Estimated by a model fitted to DFT

formula; theory; remark; result
Ge(110) [Fd3̄m]/Rb₂O(110) [Fm3̄m] interface; estimated r2SCAN+rVV10; -; work of interfacial separation 1.1 J m⁻²
LiPb(101̄1) [R3̄m]/Nb₃Si₂(100) [P4/mbm] interface; estimated r2SCAN+rVV10; -; work of interfacial separation 2.3 J m⁻²
I-42m V3S(110) on Im-3m Nb(111); estimated r2SCAN+rVV10; -; work of interfacial separation 3.7 J m⁻²
La(0001) [P6₃/mmc]/Er(101̄1) [P6₃/mmc] interface; estimated r2SCAN+rVV10; -; work of interfacial separation 2 J m⁻²
BaNbO₃(100) [Pm3̄m]/PbZrO₃(100) [Pbam] interface; estimated r2SCAN+rVV10; this method failed a lab check: work of separation; work of interfacial separation 1.3 J m⁻²
Cmcm TiSi2(021) on Pm-3m ZrRu(100); estimated r2SCAN+rVV10; -; work of interfacial separation 4.7 J m⁻²
VB₂(101̄2) [P6/mmm]/CdZnTe₂(100) [P4̄m2] [zincblende (110)] interface; estimated r2SCAN+rVV10; this method failed a lab check: work of separation; work of interfacial separation 1.6 J m⁻²
WN(0001) [P6̄m2]/AgBr(110) [Fm3̄m] interface; estimated r2SCAN+rVV10; this method failed a lab check: work of separation; work of interfacial separation 1.7 J m⁻²
Ba(110)/WO₂(111); estimated r2SCAN+rVV10; this method has passed no lab check, and failed one on pairs that react; work of separation (WoS) 1.6 J m⁻²
Pt₃Si(101̄) [C2/m]/Hf₂Te(001) [C2/m] interface; estimated r2SCAN+rVV10; -; work of interfacial separation 2.1 J m⁻²
P4/mbm Mo3B2(201) on Pnma LaYO3(001); estimated r2SCAN+rVV10; this method failed a lab check: work of separation; work of interfacial separation 2.3 J m⁻²
NbAu₂(101̄1) [P6/mmm]/RuSi(110) [P2₁3] interface; estimated r2SCAN+rVV10; this method failed a lab check: work of separation; work of interfacial separation 3.4 J m⁻²
MnPt(110) [P4/mmm]/TlSe(100) [I4/mcm] interface; estimated r2SCAN+rVV10; this method failed a lab check: work of separation; work of interfacial separation 1.6 J m⁻²
Fm-3m ScB12(110) on Fm-3m Pt(111); estimated r2SCAN+rVV10; -; work of interfacial separation 4.6 J m⁻²
P6/mmm TaB2(10-12) on Cmcm NbB(010); estimated r2SCAN+rVV10; -; work of interfacial separation 5.8 J m⁻²
F-43m NiMnSb(111) on P-3m1 Sb2Te(0001); estimated r2SCAN+rVV10; -; work of interfacial separation 1.7 J m⁻²